Estimates from a network trained on simulations for known or invented materials.

At the ML-HSE06 level, the (010) surface of Na$_2$ScO$_4$Cl (space group Pbcm) (from the bulk band edges) shows an ionization potential (IP) of 6.14 eV.
According to ML-HSE06, the (100) surface of Sr3In2N4 (space group Pnna) (from the bulk band edges) has an ionization potential (IP) of 3.20 eV.
At the ML-HSE06 level, the (001) surface of BaAu$_2$As$_4$ (space group Fddd) (from the bulk band edges) shows an ionization potential (IP) of 2.85 eV.
According to ML-HSE06, the (0001) surface of barium calcium niobate (space group P-3m1) (from the bulk band edges) has an ionization potential (IP) of 3.63 eV.
According to ML-r2SCAN, the (131) surface of MgSr2ZnO4 (space group Cmcm) (from the bulk band edges) has an ionization potential (IP) of 4.42 eV.
According to ML-HSE06, the (001) surface of terbium tantalate (space group P2$_1$/c) (from the bulk band edges) (remark: 4f levels left out) has an ionization potential (IP) of 7.19 eV.
At the ML-r²SCAN+rVV10 level, the (210) surface of Ge2SSe (space group P4332) (from the bulk band edges) shows an ionization potential (IP) of 5.22 eV.
At the ML-r²SCAN+rVV10 level, the (101) surface of ScAsSe$_3$ (space group Pnma) (from the bulk band edges) shows an ionization potential (IP) of 5.08 eV.
At the ML-r2SCAN level, the (110) surface of boron phosphate (space group C222$_1$) (from the bulk band edges) shows an ionization potential (IP) of 10.41 eV.
According to ML-HSE06, the (20-1) surface of CaO2 (space group C2/c) (from the bulk band edges) has an ionization potential (IP) of 5.93 eV.
According to ML-HSE06, the (010) surface of C$_4$H$_{10}$CdN$_6$OS$_2$ (space group P2/c) (from the bulk band edges) has an ionization potential (IP) of 6.60 eV.
At the ML-HSE06 level, the (101) surface of lanthanum arsenate (space group I4$_1$/amd) (from the bulk band edges) shows an ionization potential (IP) of 6.41 eV.
According to ML-r²SCAN+U, the (10-1) surface of AgMn(TeO$_4$)$_2$ (space group C2/m) (from the bulk band edges) has an ionization potential (IP) of 6.70 eV.
According to ML-HSE06, the (110) surface of ordered ZnSiAs$_{0.5}$P$_{1.5}$ (space group C2) (from the bulk band edges) has an ionization potential (IP) of 5.52 eV.
At the ML-r2SCAN level, the (001) surface of SrTi(PO$_4$)$_2$ (space group C2/m) (from the bulk band edges) shows an ionization potential (IP) of 4.84 eV.
According to ML-HSE06, the (001) surface of InO (space group I4/mmm) (from the bulk band edges) has an ionization potential (IP) of 5.74 eV.
At the ML-HSE06 level, the (120) surface of Ag2PbGeSe4 (space group I4/m) (from the bulk band edges) shows an ionization potential (IP) of 5.28 eV.
At the ML-r²SCAN+rVV10 level, the (11-20) surface of ordered Cd$_{0.5}$Zn$_{0.5}$S (space group R3m) (from the bulk band edges) shows an ionization potential (IP) of 6.16 eV.
At the ML-r2SCAN level, the (100) surface of Ba$_2$VN$_3$ (space group Cmcm) (from the bulk band edges) shows an ionization potential (IP) of 1.94 eV.
At the ML-r²SCAN+rVV10 level, the (10-2) surface of BiScS$_3$ (space group P2$_1$/m) (from the bulk band edges) shows an ionization potential (IP) of 5.90 eV.
At the ML-r²SCAN+U level, the (01-1) surface of BaV$_2$(S$_2$O$_7$)$_2$ (space group P-1) (from the bulk band edges) shows an ionization potential (IP) of 6.26 eV.
According to ML-HSE06, the (010) surface of magnesium silicon nitride (space group Pna2$_1$) (from the bulk band edges) has an ionization potential (IP) of 6.31 eV.
At the ML-r2SCAN level, the (010) surface of GeS$_5$ (space group P1) (from the bulk band edges) shows an ionization potential (IP) of 6.11 eV.
According to ML-r²SCAN+rVV10, the (100) surface of Ga$_2$InSb$_3$ (space group I-4m2) (from the bulk band edges) has an ionization potential (IP) of 4.63 eV.
At the ML-HSE06 level, the (110) surface of In2TeO6 (space group P42/mnm) (from the bulk band edges) shows an ionization potential (IP) of 9.04 eV.
At the ML-r2SCAN level, the (100) surface of GaOF (space group P2$_1$/c) (from the bulk band edges) shows an ionization potential (IP) of 8.84 eV.
At the ML-r2SCAN level, the (211) surface of silver ferrite (space group I-42d) (from the bulk band edges) shows an ionization potential (IP) of 5.91 eV.
At the ML-r2SCAN level, the (1-11) surface of Ti$_3$(AsO$_4$)$_4$(O$_2$)$_2$ (space group P-1) (from the bulk band edges) shows an ionization potential (IP) of 8.01 eV.
At the ML-r²SCAN+rVV10 level, the (10-17) surface of TlBaSBr (space group R3m) (from the bulk band edges) shows an ionization potential (IP) of 4.77 eV.
At the ML-r²SCAN+U level, the (100) surface of Sr2NiSi2O7 (space group P-421m) (from the bulk band edges) shows an ionization potential (IP) of 6.42 eV.
According to ML-r2SCAN, the (0001) surface of InGeO (space group R3) (from the bulk band edges) has an ionization potential (IP) of 4.47 eV.
According to ML-r2SCAN, the (120) surface of BaSr$_2$ZrCo$_2$O$_9$ (space group Pca2$_1$) (from the bulk band edges) has an ionization potential (IP) of 5.45 eV.